# Predictions of a model fitted to DFT for possibly hypothetical materials

We ran ML-GW (G₀W₀@r2SCAN) on BaTe₂F₁₀ (#15) and found that its estimated band gap is 8.58 eV.
We ran ML-r2SCAN+rVV10 on C₅H₄CaN₂O₅ (#14) and found that its energy of formation is -1.01 eV/atom.
When Ca₂Ir₄Al₃Sn (#115) is calculated with ML-r2SCAN, the plasma frequency is 3.86 eV.
We ran ML-r2SCAN+rVV10 on rhombohedral CuGaO₂ (01-12) grown on trigonal Li₂CeN₂ (0001) (remark: this method failed a lab check) and found that its work of separation is 1.11 J/m².
We ran ML-r2SCAN on MgTi₂GaIr₂Ru₄Pt₃ (#187) and found that its estimated band gap is 0.00 eV.
We ran ML-HSE06 with spin–orbit coupling on the ZnSSe (Se content 93.75%)–Hg₀.₁₈₇₅Zn₀.₅₆₂₅Mg₀.₂₅Se heterointerface (substrate: InP(001)) (remark: this method failed a lab check) and found that its hole barrier from the first layer into the second is 0.15 eV.
We ran an ML model of a learned potential on amorphous Te25Ga17S58 and found that its density is 3.78 g/cm³.
We ran ML-r2SCAN+rVV10 on CsTaWO₅F₂ (#8) and found that its hole mass is 2.70 m_e.
We ran ML-r2SCAN with HSE06 band edges on a vacancy on the Cu sublattice (V(Cu)) in CuCdGaO₃ (#8) (remark: further charges may be stable) and found that its transition level above valence band (0/-1) is 0.35 eV.
We ran ML-r2SCAN+rVV10 on WSe₂ monolayer contacted by Nb₂CS₂ and found that its unrelaxed work of separation is 0.36 J/m².
We ran ML-r2SCAN on Ti₆ON₆ (#156) and found that its shear modulus is 142 GPa.
We ran ML-r2SCAN with HSE06 band edges on La2Sn5 on c-BN(001) (remark: this method failed a lab check) and found that its electron barrier is 3.68 eV.
We ran ML-r2SCAN+rVV10 with HSE06 band edges on PdS₂ monolayer contacted by Au (100) (remark: this method failed a lab check) and found that its electron barrier is 0.56 eV.
When amorphous Al66B34 oxide is calculated with ML-r2SCAN with HSE06's shift (remark: a learned potential made the glass; this method failed a lab check), the estimated Tauc gap is 6.30 eV.
When Li6Yb(BO3)3 (P21/c) is calculated with ML-r2SCAN, the shear modulus is 43.2 GPa.
When α-MoB (001) on top of cubic PbO (110) is calculated with ML-r2SCAN+rVV10 with HSE06 band edges (remark: this method failed a lab check), the electron barrier is 0.04 eV.
We ran an ML model of a dielectric-dependent hybrid with spin–orbit coupling on the β-(In₀.₁₂₅Ga₀.₈₇₅)₂O₃–β-(Al₀.₆₂₅Ga₀.₃₇₅)₂O₃ heterointerface (substrate: β-Al₀.₂₅In₀.₂₅Ga₁.₅O₃(−201)) (remark: this method failed a lab check) and found that its electron barrier from the first layer into the second is 1.00 eV.
We ran ML-r2SCAN+rVV10 on a-Si₄₄S₅₆ (at.%) (remark: a learned potential made the glass) and found that its Young's modulus is 21.6 GPa.
When the SiGe (Ge content 87.5%)–Ge heterointerface (substrate: Si₀.₈₇₅Sn₀.₁₂₅(001)) is calculated with ML-HSE06 with spin–orbit coupling (remark: this method failed a lab check), the electron barrier from the first layer into the second is 0.00 eV.
We ran ML-r2SCAN+rVV10 on I-42d CuPN2(100) on Fm-3m NiSi2(110) (remark: this method failed a lab check) and found that its work of separation is 2.25 J/m².
We ran ML-r2SCAN+rVV10 on BaO₃ (#41) and found that its shear modulus is 19.9 GPa.
We ran ML-r2SCAN on Y₂Cu₃Au (#44) and found that its energy of formation is -0.41 eV/atom.
We ran ML-r2SCAN on amorphous Ni56B27Ta17 (remark: a learned potential made the glass; the modulus is about 15% above a fully relaxed glass's) and found that its Young's modulus is 178 GPa.
When NaTa0.5Sb0.5O3/CaZrO3 on GdScO3(001) is calculated with an ML model of a dielectric-dependent hybrid with spin–orbit coupling (remark: this method failed a lab check), the hole barrier from the first layer into the second is -0.11 eV.